Ti2BaF10 [C2/c], Ba-on-F antisite (Ba_{F})
functional: ML-HSE
remark: further charges may be stable
transition level above valence band (0/-1): 6.18 eV

glassy 80.4HfO2–13.8ZrO2–5.8Al2O3 (mol%)
functional: ML-r2SCAN with HSE06's shift
remark: a learned potential made the glass; this method failed a lab check
estimated Tauc gap: 5.40 eV